Estimated by a model fitted to DFT

## Si2N2O [Cmc21], C at a site normally held by N and Hf occupying one Si site side by side
estimated HSE06 results
binding energy of the -1 complex: -0.18 eV

## diamond, F_C-S_C pair
estimated HSE06 results
binding energy of the neutral pair: 6.99 eV

## HfO2 [Pca21], Si_Hf-Na_i pair
ML-estimated HSE06 results
binding energy for E_F pinned at mid-gap: 0.82 eV

## MgO [Fm-3m], Cu-on-Mg substitution in the first coordination shell of a single Zn atom replacing Mg
estimated HSE06 results
association energy for Cu_Mg(-1) + Zn_Mg(0) → Cu_Mg–Zn_Mg(-1): 0.18 eV

## rhombohedral LaAlO3, Be on La's site next to Fe on Al's site
surrogate HSE06 results
binding energy of the pair in charge state +3: 0.43 eV

## beta-Ga2O3, interstitial Ni atom with substitutional Sc on the Ga site as its nearest neighbour
estimated HSE06 results
charge-neutral pair binding energy: 0.19 eV

## zinc-blende CdTe [F-43m], Ga at a site normally held by Cd and Ba on the Cd sublattice on neighbouring sites
ML-predicted HSE06 results
charge-neutral pair binding energy: 0.17 eV

## fluorite CaF2, 1NN complex of a single Cl atom replacing F with a single Sr atom replacing Ca
ML-HSE06 results
defect-pair binding energy for Cl_F(0) + Sr_Ca(0) → Cl_F–Sr_Ca(0): 0.26 eV

## alpha-quartz SiO2 [P3221], complex of substitutional magnesium on the silicon sublattice and rhenium in place of one silicon atom
ML-predicted HSE06 results
binding energy at E_F = the valence band's top: -0.05 eV

## HfZrO4 [Pc], C at an O site next to a Li atom occupying a Zr site, an ordered alloy
ML-predicted HSE06 results
Fermi-level-dependent binding energy at mid-gap: 4.05 eV

## 3C-SiC, Co at an interstitial site in the first coordination shell of an extra Co atom between lattice sites
surrogate HSE06 results
energy lowering upon pairing, Co_i(+1) + Co_i(+1) → Co_i–Co_i(+2): -0.23 eV

## c-BN, complex of copper substituting for boron and tin substituting for boron
ML-predicted HSE06 results
binding energy in the neutral charge state: 5.11 eV

## bixbyite Y2O3, Al on Y's site next to interstitial Cu
ML-HSE06 results
binding energy, neutral complex from neutral partners: 0.91 eV

## wurtzite GaN [P63mc], sulfur in place of one nitrogen atom beside molybdenum at a gallium site
ML-estimated HSE06 results
binding energy (positive if they attract) (Mo_Ga(0) + S_N(+1) + e⁻ → Mo_Ga–S_N(0)): 0.51 eV

## bixbyite In2O3, As on the O site paired with Ga at an In site
estimated HSE06 results
neutral-state association energy: 0.77 eV

## wurtzite ZnO, nearest-neighbor pair of a Sn_Zn substitution and Be in place of one Zn atom
surrogate HSE06 results
binding energy of the complex formed via Be_Zn(0) + Sn_Zn(+1) → Be_Zn–Sn_Zn(+1): 0.18 eV

## diamond cubic Si [Fd-3m], nearest-neighbour configuration of a vacant Si site and one Ag atom in place of a host Si atom
ML-predicted HSE06 results
binding energy (positive if they attract) (Ag_Si(0) + v_Si(0) → Ag_Si–v_Si(0)): 3.02 eV

## wurtzite BeO, first-neighbour pair formed by Sc occupying one Be site and a vacancy left by a missing Be atom
ML-estimated HSE06 results
binding energy (positive if they attract) (between neutral defects): 7.72 eV

## zinc-blende ZnSe, F_Se-Hf_Zn pair
ML-predicted HSE06 results
binding energy of the neutral pair: 1.31 eV

## 2H-AlN, C occupying one N site as a nearest neighbour of the Zn-on-Al substitution
surrogate HSE06 results
complex binding energy, C_N(+4) + Zn_Al(0) → C_N–Zn_Al(+4): 3.58 eV

## zinc-blende GaP, nearest-neighbour pair of a single F interstitial and the C_i defect
ML-estimated HSE06 results
energy lowering upon pairing, C_i(+1) + F_i(-1) → C_i–F_i(0): 1.39 eV

## sphalerite (ZnS), 1NN complex of the Ta_Zn substitutional defect with an interstitial Na atom
ML-predicted HSE06 results
fixed-charge binding energy (q = 0): 0.69 eV

## rutile TiO2, P_O-Li_i complex
ML-HSE06 results
binding energy (positive if they attract) (P_O(+5) + Li_i(+1) → P_O–Li_i(+6)): 0.09 eV

## diamond-cubic Ge [Fd-3m], complex of iron substituting for germanium and a hydrogen interstitial
surrogate HSE06 results
binding energy (positive if they attract) (between neutral defects): 0.56 eV